compound; space group; theory; result
hexagonal La3Y10Zn3Ag3; No. 194; ML-r2SCAN; direction-averaged coefficient of linear thermal expansion (CLTE) at 300 K 12.0 10⁻⁶/K
trigonal LiAlP2O6; No. 163; ML-r²SCAN+rVV10, quasi-harmonic to first order; average linear CTE at 300 K (r2SCAN) 11.0 10⁻⁶/K
SrRh2S4; Fd-3m; ML-r2SCAN; direction-averaged coefficient of linear thermal expansion (CLTE) at 300 K 6.2 10⁻⁶/K
GeN; C2/m; ML-r²SCAN, quasi-harmonic to first order; average linear CTE at 300 K (r2SCAN) 4.8 10⁻⁶/K
orthorhombic MnW2O5; No. 60; ML-r²SCAN+U; direction-averaged coefficient of linear thermal expansion (CLTE) at 300 K 4.2 10⁻⁶/K
rhombohedral InMo2N3; No. 160; ML-r²SCAN, quasi-harmonic to first order; average linear CTE at 300 K (r2SCAN) 6.4 10⁻⁶/K
cubic MgZn7Se8; No. 216; ML-r2SCAN; direction-averaged coefficient of linear thermal expansion (CLTE) at 300 K 7.7 10⁻⁶/K
orthorhombic Sr4SiPb3Se3O9; No. 59; ML-r²SCAN, quasi-harmonic to first order; average linear CTE at 300 K (r2SCAN) 13.3 10⁻⁶/K